Meanwhile, the ML-estimated indentation hardness of Si3S5 is 103 HV.